AcAu2Ge2 in I4/mmm by ML-DFT-PBEsol -> magnetic moment per atom 0.000 Bohr magnetons per atom